Output of a DFT surrogate for known or invented materials.

Crystal, Space group, System, Theory, Remark, Result
tetragonal Ba₂Br₂CuS₂, I4/mmm, -, ML-rev-vdW-DF2, -, predicted band gap 0.00 eV
monoclinic Ca₂MgO₆W, P2₁/c, "hydrogen interstitial defect (Hᵢ), in the growth limit that most favours this defect", ML-r2SCAN with HSE06 band edges, further charges may be stable, formation energy with Fermi level in mid gap 0.26 eV